These calculated values have been blurred a little, so none is exact.

Using approximate r²SCAN, we find that the intergranular segregation free energy for Zn solute in Ir at 900 K is -0.25 eV.
Approximate r2SCAN+rVV10 with HSE06 band edges | a ZrSe2/In2Se3-tet van der Waals heterostructure | conduction band offset ΔEc (positive if lower in In2Se3-tet) | about -1.43 eV
The approximate r²SCAN data give the shift in band alignment of In0.5Al0.5As with respect to InP for substitutional N on the As or P site at the In0.5Al0.5As/InP(001) heterointerface (1.43×10¹⁴ per cm²) as 0.0 eV.
For Be on Al's site next to Be on Al's site in wurtzite AlN (P63mc), approximate r²SCAN gives the metastable charge-state transition level (-/0) referenced to the VBM as 0.3 eV.
In the approximate HSE description of a vacancy–zinc defect pair (v_Ga–Zn_Ga) in zinc-blende GaAs (No. 216) (remark: Zn_Ga–v_Ga(0) can rearrange into a lower defect; the host may rearrange around Zn_Ga–v_Ga(0); the host may rearrange around Zn_Ga–v_Ga(-1); Zn_Ga–v_Ga can rearrange into a lower defect), the charge-state transition level (-/0) under the CBM is 1.3 eV.
With the approximate r²SCAN functional, the lowest calculated energy vs. the NN pair (charge -2, separation 4.43 Å) for a nitrogen–aluminum defect pair (N_O–Al_Hf) in ordered Hf0.5Zr0.5O2 (No. 7, an ordered alloy) works out to 0.06 eV.
As for the GaAs/Ge(001) interface containing O interstitials (1.55×10¹⁴ per cm²) (remark: a nearly equal site gives another shift), the dopant segregation energy (interface minus Ge bulk) with approximate r²SCAN comes out at about -0.1 eV.
Using approximate r²SCAN, we find that the charge-state transition level (0/+) referenced to the VBM for a vacancy–titanium defect pair (v_Mg–Ti_Mg) in B1 MgO is 0.28 eV.
If you need the electron Schottky barrier for Y3Si5 on top of Si (001), with segregated W (remark: this method failed its lab check), approximate r2SCAN with HSE06 band edges gives 0.49 eV.
Modelling P63/m Ba4Ta2O9(0001) on R-3m Ca2Pt3O8(0001) with approximate r2SCAN+rVV10 with HSE06 band edges, one finds that the conduction band offset ΔEc (positive if lower in Ca2Pt3O8) is about 1.3 eV.
